Estimates, from a fitted model

# ML-estimated melting temperature T_m [K]; ML-estimated Debye temperature Θ_D [kelvin]; ML-estimated thermal conductivity [W/mK]
ErAgF4 = 1119 280 1.4
CaSi5 = 1173 510 14
Sb2Ir3AlSe = 1525 250 3.2
Ge21Pt8 = 1001 290 12
Rb8CeO6 = 1096 220 1.2
Al11Fe4 = 1373 580 7.2
GdS1.01O0.0135B0.0015 (space group Fm-3m) = 2598 270 17
Zn2Ge = 789 320 21
Cs3Li12NdN3Cl9 = 905 280 0.77
Li3NdI6 = 800 150 0.47
EuIr2Se4 = 1518 200 1.7
ZrB3 = 3128 920 70
TaNi0.093C0.837 = 2940 480 19
Y2Mo2O9 = 1728 410 3.9
Li4Ag2Se3 = 1103 250 1.1
TlSe2 = 677 140 0.61
Lu26Nb8Ge9 = 1819 240 3.2
Ru2Ge = 1721 360 7.3
SrCu2F6 = 1219 340 2.0
Cd2Fe6S11 = 1217 280 4.4
YbZr = 1337 180 22
Rb2YCl5 = 979 180 1.0
P2S3 (diphosphorus trisulfide) = 576 230 2.9
Hf0.0485Zr0.9215Se2 = 1612 220 5.1